Surrogate-model predictions

monoclinic ZrO2 (P21/c), Al on Zr's site next to C on Zr's site
functional: ML-HSE06 hybrid DFT
remark: shallow levels aren't counted
(0/-1) level relative to the valence band maximum: 1.17 eV

sapphire (Al2O3), complex formed by a magnesium substitutional on aluminum and a niobium substitutional on aluminum (Mg_Al–Nb_Al)
functional: ML-HSE06 hybrid DFT
remark: shallow levels aren't counted
(0/-1) level relative to the valence band maximum: 5.53 eV

garnet Y3Al5O12, diffusion of oxygen-site sulfur via oxygen vacancies, charge state +2
functional: estimated HSE06 hybrid DFT
migration barrier: 1.76 eV

Ge (Fd-3m), Ca migration by the vacancy mechanism, diamond-cubic, on Ge's site, paired with a vacancy of Ge, charge -4
functional: ML-estimated r2SCAN meta-GGA
migration barrier: 2.03 eV